Q: What does ML-r²SCAN give for trigonal YCdIO6 [P-31c, trigonal]?
A: The estimated least direct gap is 2.58 eV.

Task: estimate the ML-HSE06 result for triclinic C28H24Cl2O4S2 [P-1, triclinic].
Answer: estimated least direct gap 3.38 eV

Q: What does ML-r²SCAN give for tetragonal Ti4PaNdSr3N10 [P42/m, tetragonal] (remark: 4f levels left out)?
A: The estimated least direct gap is 1.19 eV.

Q: What does ML-r2SCAN+rVV10 give for hexagonal V3Ga2O8 [P63mc, hexagonal]?
A: The estimated least direct gap is 0.56 eV.

Q: What does ML-HSEsol give for triclinic Ga6As4O15 [P-1, triclinic]?
A: The estimated least direct gap is 4.99 eV.

Q: What does ML-HSE06 give for Cs2UO4 [I4/mmm]?
A: The estimated least direct gap is 3.85 eV.

Task: estimate the ML-r2SCANh result for Bi23GaGe2O40 [P1].
Answer: estimated least direct gap 3.68 eV

Task: estimate the ML-HSE06 result for orthorhombic In2Rb3Fr9Cl14 [Pmmn, orthorhombic].
Answer: estimated least direct gap 3.82 eV

Task: estimate the ML-HSE06 result for BaKZrF7 [Pnma].
Answer: estimated least direct gap 8.70 eV

Q: What does ML-HSE06 give for monoclinic VPaO4 [C2/m, monoclinic]?
A: The estimated least direct gap is 2.65 eV.

Q: What does ML-GW (G0W0 from HSE06) give for monoclinic GaSr2GeN [P21/m, monoclinic]?
A: The estimated least direct gap is 1.29 eV.

Q: What does ML-r²SCAN give for orthorhombic In4BaO7 [Pnma, orthorhombic]?
A: The estimated least direct gap is 1.80 eV.

Q: What does ML-HSE06 give for orthorhombic SnZn2K4Ge [Amm2, orthorhombic]?
A: The estimated least direct gap is 0.88 eV.

Task: estimate the ML-r2SCAN+rVV10 result for MgSb2Se4 [Pnma].
Answer: estimated least direct gap 1.31 eV

Q: What does ML-r²SCAN give for monoclinic AlLi3O3 [P21/c, monoclinic]?
A: The estimated least direct gap is 5.63 eV.

Q: What does ML-HSE06 give for tetragonal Al2KSbS2 [P-4m2, tetragonal]?
A: The estimated least direct gap is 1.83 eV.

Q: What does ML-r²SCAN give for tetragonal NbLa2BeO6 [P4mm, tetragonal]?
A: The estimated least direct gap is 0.54 eV.

Task: estimate the ML-r²SCAN result for hexagonal Ta3Ca5O12H [P63/m, hexagonal].
Answer: estimated least direct gap 4.70 eV

Task: estimate the ML-HSE06 result for Ca9Hf3Hg6Ge3S23O12 [I4mm].
Answer: estimated least direct gap 2.15 eV

Q: What does ML-r2SCANh give for rhombohedral MgC2O2N2 [R3c, rhombohedral]?
A: The estimated least direct gap is 5.15 eV.

Task: estimate the ML-PBE0 result for triclinic Sr2Cl3F13 [P-1, triclinic].
Answer: estimated least direct gap 6.25 eV

Task: estimate the ML-HSE06 result for monoclinic AgAlSb2O7 [P21/c, monoclinic].
Answer: estimated least direct gap 2.37 eV

Task: estimate the ML-r2SCAN+rVV10 result for rhombohedral Pd3FeO8 [R-3m, rhombohedral].
Answer: estimated least direct gap 0.73 eV

Task: estimate the ML-HSE06 result for monoclinic LiTiO4H2 [P21/c, monoclinic].
Answer: estimated least direct gap 4.72 eV

Task: estimate the ML-r²SCAN result for monoclinic SnSi2O6 [C2, monoclinic].
Answer: estimated least direct gap 4.38 eV

Task: estimate the ML-r2SCAN+U result for triclinic SnMn2NiS6 [P1, triclinic].
Answer: estimated least direct gap 0.43 eV

Q: What does ML-HSE06 give for Na14Mg2S9 [P-3]?
A: The estimated least direct gap is 3.52 eV.

Q: What does ML-HSE06 give for orthorhombic NiSrO2 [Pbca, orthorhombic]?
A: The estimated least direct gap is 3.44 eV.

Task: estimate the ML-HSE06 result for triclinic In2Y3RbS6 [P-1, triclinic].
Answer: estimated least direct gap 2.33 eV

Task: estimate the ML-HSE06 result for monoclinic HfGdTlS6 [P21, monoclinic].
Answer: estimated least direct gap 2.08 eV

Q: What does ML-HSE06 give for orthorhombic ordered Zr0.5Ti0.5S2 [Pnnm, orthorhombic]?
A: The estimated least direct gap is 1.06 eV.

Task: estimate the ML-r2SCAN+U result for trigonal WAg2F6 [P-31m, trigonal].
Answer: estimated least direct gap 1.68 eV